Approximate values: calculated results with some random noise added.

For Fe replacing Al or Ga at the interface of Al0.25Ga0.75As grown on GaAs(001) (1.56 × 10¹⁴ atoms per square centimeter), approximate r2SCAN gives the bulk-to-interface segregation energy ΔE_seg (Al0.25Ga0.75As bulk reference) as about -0.07 eV.
Density functional theory with approximate r2SCAN puts the (0/+2) thermodynamic transition level above the valence band edge for a zirconium-for-gallium substitution complexed with a germanium-for-gallium substitution in monoclinic Ga2O3 (remark: at or just beyond a band edge in HSE06) at 3.01 eV.
In this work, the conduction-band offset (Ba3P2O8 minus BaO) for a Ba3P2O8(0001)/BaO(100) stack at the approximate r2SCAN+rVV10 with HSE06 band edges level is 2.2 eV.
For a nitrogen-for-oxygen substitution complexed with a magnesium-for-zinc substitution in InGaZnO4 (P2/m, chemically ordered alloy), the complex binding energy (energy released on pairing) for (Mg_Zn-N_O)[−1] formed from Mg_Zn[0] + N_O[−1] expected from approximate r2SCAN is 0.24 eV.
We report the approximate HSE06 ΔE_m for migration in the (0 0 1) plane for Sb_i diffusion in wurtzite BeO (singly negative) as 1.0 eV.
The approximate HSE06 prediction for the (+4/+5) thermodynamic transition level below the conduction band edge of N on O's site next to Nb on Hf's site in monoclinic HfO2 (P21/c) (remark: the host may rearrange around N_O–Nb_Hf(+4)) is 5.07 eV.
The approximate PBE0 number for the (−4/−3) thermodynamic transition level above the valence band edge of a titanium-for-hafnium substitution complexed with a strontium-for-hafnium substitution in HfO2 (Pca2_1) is 5.80 eV.
